Estimated by a model fitted to DFT

Q: What does surrogate r2SCAN+rVV10 give for P-3m1 Ag2F(10-10) on Pm-3m RuAl(100)?
A: The ideal work of separation (W_sep) is 3.06 J/m2.

Q: What does surrogate r2SCAN+rVV10 give for monoclinic TaSe₃ (101̄) grown on orthorhombic TaVO₅ (010) (remark: this method failed a lab check: work of separation)?
A: The ideal work of separation (W_sep) is 0.21 J/m2.

Q: What does surrogate r2SCAN+rVV10 give for Fm-3m Be2C(111) on R-3m B6P(0001)?
A: The ideal work of separation (W_sep) is 1.88 J/m2.

Task: estimate the surrogate r2SCAN+rVV10 result for hexagonal La₁₀Si₈O₃ (101̄0) grown on hexagonal SrPd₅ (0001).
Answer: ideal work of separation (W_sep) 3.71 J/m2

Task: estimate the surrogate r2SCAN+rVV10 result for tetragonal WSi₂ (110) grown on CsCl-type PrCd (111).
Answer: ideal work of separation (W_sep) 2.59 J/m2

Task: estimate the surrogate r2SCAN+rVV10 result for C49 ZrSi₂ (021) grown on orthorhombic PdSi (011).
Answer: ideal work of separation (W_sep) 2.09 J/m2

Q: What does surrogate r2SCAN+rVV10 give for orthorhombic Cu₂GeTe₃ (010) grown on rhombohedral Ba₃Nb₂O₈ (0001) (remark: this method failed a lab check: work of separation)?
A: The ideal work of separation (W_sep) is 0.34 J/m2.

Task: estimate the surrogate r2SCAN+rVV10 result for MnP-type NiSi (111) covered by Li (110) (remark: this method has passed no lab check, and failed one on pairs that react).
Answer: separation work 2.21 J/m2

Q: What does surrogate r2SCAN+rVV10 give for cubic LaMg₂ (111) grown on rhombohedral AgScO₂ (112̄0) (remark: this method failed a lab check: work of separation)?
A: The ideal work of separation (W_sep) is 2.39 J/m2.

Task: estimate the surrogate r2SCAN+rVV10 result for tetragonal Zr₂Ni (211) grown on cubic YbHg (110).
Answer: ideal work of separation (W_sep) 2.39 J/m2

Task: estimate the surrogate r2SCAN+rVV10 result for monoclinic LuNbO₄ (221̄) grown on wurtz-stannite Cu₂CdSiS₄ (010).
Answer: ideal work of separation (W_sep) 0.71 J/m2

Q: What does surrogate r2SCAN+rVV10 give for α-BiNbO₄ (010) grown on monoclinic Nb₂O₅ (100)?
A: The ideal work of separation (W_sep) is 0.62 J/m2.

Task: estimate the surrogate r2SCAN+rVV10 result for tetragonal LaCuOS (001) grown on tetragonal SrMoO₄ (001).
Answer: ideal work of separation (W_sep) 0.83 J/m2

Q: What does surrogate r2SCAN+rVV10 give for orthorhombic BaCO₃ (001) grown on tetragonal SrWO₄ (101)?
A: The ideal work of separation (W_sep) is 0.93 J/m2.

Task: estimate the surrogate r2SCAN+rVV10 result for tetragonal Ta₂Si (211) grown on cubic Co₂MnSi (111).
Answer: ideal work of separation (W_sep) 4.58 J/m2

Q: What does surrogate r2SCAN+rVV10 give for Fd-3m LaPt2(100) on P4/mmm FePt(100)?
A: The ideal work of separation (W_sep) is 3.23 J/m2.

Q: What does surrogate r2SCAN+rVV10 give for Nb(110) on Sc-ended ScB2(11−21) (aluminium diboride structure) (remark: this method has passed no lab check, and failed one on pairs that react)?
A: The separation work is 2.72 J/m2.

Q: What does surrogate r2SCAN+rVV10 give for F-43m AgI(110) on F-43m NbFeSb(110)?
A: The ideal work of separation (W_sep) is 1.17 J/m2.

Q: What does surrogate r2SCAN+rVV10 give for β-Ta₂N (0001) grown on monoclinic ZnSiO₃ (100) (remark: this method failed a lab check: work of separation)?
A: The ideal work of separation (W_sep) is 2.72 J/m2.

Q: What does surrogate r2SCAN+rVV10 give for tetragonal Ti₂N (210) grown on cubic K₂Se (110) (remark: this method failed a lab check: work of separation)?
A: The ideal work of separation (W_sep) is 1.1 J/m2.

Q: What does surrogate r2SCAN+rVV10 give for P63/mmc Ti3SiC2(0001) on P6/mmm YCo5(11-21)?
A: The ideal work of separation (W_sep) is 4.56 J/m2.

Task: estimate the surrogate r2SCAN+rVV10 result for Fm-3m Pt(110) on Pnma CaSnO3(010) (remark: this method failed a lab check: work of separation).
Answer: ideal work of separation (W_sep) 1.94 J/m2

Task: estimate the surrogate r2SCAN+rVV10 result for Y-ended aluminium diboride-type YB₂ (112̄1) covered by Al (001) (remark: this method has passed no lab check, and failed one on pairs that react).
Answer: separation work 2 J/m2

Task: estimate the surrogate r2SCAN+rVV10 result for trigonal HfTe₂ (0001) grown on rhombohedral Ba₂NF (011̄2) (remark: this method failed a lab check: work of separation).
Answer: ideal work of separation (W_sep) 0.61 J/m2